Learned estimates of DFT results for materials that may not exist (not calculations).

Task: estimate the ML-DFT-r2SCAN result for a neutral In monovacancy in Tb₃Pd₂In₃ in P1 (under indium-rich conditions).
Answer: ΔEf 1.84 eV

Q: What does ML-DFT-r2SCAN give for a neutral C monovacancy in Sr₂CO₄ in P4₂/mnm (under carbon-rich conditions)?
A: The ΔEf is 7.15 eV.